bcc tantalum, silicon dissolved at low concentration by ML-r²SCAN => solution energy referenced to the solute's elemental chemical potential -0.68 eV
ZnNiGeO4 (P4122, No. 91) by ML-r²SCAN+U+rVV10 and HSE06 => optical permittivity ε_opt 3.85
BaCa2Ta2Ga2 (Immm) by ML-r²SCAN => plasma energy ħω_p 2.69 eV
BAs(111)A [F-43m]/ZnO(0001)B [P63mc] heterojunction, lattice match 2 by ML-r²SCAN+rVV10 with HSE06 band edges => valence band offset (BAs relative to ZnO) 2.61 eV